Surrogate-model predictions

According to surrogate hybrid DFT (HSE06), the Cl–Ti complex (Cl_{N}–Ti_{Al}) in wurtzite AlN has an E_b for Cl_{N}⁺¹ + Ti_{Al}⁰ -> (Cl_{N}–Ti_{Al})⁺¹ (energy released on pairing) of 1.76 eV. At the ML-estimated hybrid DFT (HSE06) level, interstitial Cu next to interstitial Fe in monoclinic HfO2 (space group P21/c) shows an E_b for Cu_{i}⁺² + Fe_{i}⁺² -> (Cu_{i}–Fe_{i})⁺⁴ (energy released on pairing) of -0.58 eV. At the ML-predicted hybrid DFT (HSE06) level, Mg on Ge's site next to Zn on Ge's site in alpha-quartz GeO2 (space group P3121) shows an E_b for Mg_{Ge}⁰ + Zn_{Ge}⁰ -> (Mg_{Ge}–Zn_{Ge})⁰ (energy released on pairing) of 2.03 eV. At the ML-predicted hybrid DFT (HSE06) level, the Ca–Y complex (Ca_{Zr}–Y_{Zr}) in ZrHfO4 (space group Pc) (an ordered alloy) shows an E_b for Ca_{Zr}⁰ + Y_{Zr}⁺¹ -> (Ca_{Zr}–Y_{Zr})⁺¹ (energy released on pairing) of 0.78 eV. At the estimated hybrid DFT (HSE06) level, the Cl–Y complex (Cl_{O}–Y_{Mg}) in MgO (space group Fm-3m) shows an E_b for Cl_{O}⁺¹ + Y_{Mg}⁰ + e⁻ -> (Cl_{O}–Y_{Mg})⁰ (energy released on pairing) of 0.42 eV. According to surrogate hybrid DFT (HSE06), Al on Si's site next to Ga on Si's site in diamond cubic Si (space group Fd-3m) has an E_b for Al_{Si}⁻¹ + Ga_{Si}⁻¹ + 2 h⁺ -> (Al_{Si}–Ga_{Si})⁰ (energy released on pairing) of 0.6 eV. At the estimated hybrid DFT (HSE06) level, the B–Zr complex (B_{W}–Zr_{W}) in 2H-WS2 (space group P63/mmc) shows an E_b for B_{W}⁻¹ + Zr_{W}⁻² -> (B_{W}–Zr_{W})⁻³ (energy released on pairing) of -0.45 eV. According to ML-estimated hybrid DFT (HSE06), the vacancy–Cl complex (V_{O}–Cl_{i}) in C-type Y2O3 has an E_b for V_{O}⁻¹ + Cl_{i}⁻¹ -> (V_{O}–Cl_{i})⁻² (energy released on pairing) of 0.41 eV. At the estimated hybrid DFT (HSE06) level, the B–Ge complex (B_{Si}–Ge_{C}) in 3C-SiC shows an E_b for neutral pair from neutral constituents (energy released on pairing) of 1.82 eV. At the surrogate hybrid DFT (HSE06) level, the Cd–Na complex (Cd_{Ga}–Na_{Ga}) in wurtzite GaN shows an E_b for neutral pair from neutral constituents (energy released on pairing) of 0.61 eV. According to ML-estimated hybrid DFT (HSE06), the As–Lu complex (As_{O}–Lu_{Al}) in alpha-Al2O3 has an E_b for p-type limit, E_F = E_v (energy released on pairing) of 0.61 eV. At the surrogate hybrid DFT (HSE06) level, Sn on Si's site next to interstitial vanadium (V, which isn't a vacancy) in alpha-quartz SiO2 (space group P3221) shows an E_b for Sn_{Si}⁻¹ + vanadium_{i}⁰ -> (Sn_{Si}–vanadium_{i})⁻¹ (energy released on pairing) of 1.72 eV.